TlPb2InBr6 (R3m) was studied in ML-r2SCAN+rVV10, where its hole mass equals 1.30 m_e.
TaHPo₂ (#160) was studied in ML-DFT (r2SCAN), where its hole mass equals 0.65 m_e.
Within ML-r2SCAN+U, VNiLiO₄ (#74) is found to have a hole mass of 2.34 m_e.
Within ML-r2SCAN+rVV10, ZrTl₂I₆ (#148) is found to have a hole mass of 1.02 m_e.
Within ML-DFT (r2SCAN), Cs2KRh3F12 (R-3m) is found to have a hole mass of 8.6 m_e.
InScGeBr₆ (#149) was studied in ML-r2SCAN+rVV10, where its hole mass equals 1.12 m_e.
Within ML-DFT (r2SCAN), Zn₂CaSrAs₃ (#12) is found to have a hole mass of 0.43 m_e.
Within ML-DFT (r2SCAN), GaFeBaO₄ (#36) is found to have a hole mass of 10.9 m_e.